Task: estimate the ML-DFT-r2SCAN result for Ca$_{6}$CdPd$_{16}$Au (I$\bar{4}$3m).
Answer: cohesive energy (E$_{coh}$) 4.0 eV/atom